| Compound | Space group | Theory | Bare Drude plasma energy [eV] |
|---|---|---|---|
| BaSrMgPd | Fmm2, orthorhombic | ML-r²SCAN+rVV10 | 2.64 |
| Li$_{2}$CdSi | P6$_{3}$/mmc, hexagonal | ML-DFT (r2SCAN) | 2.68 |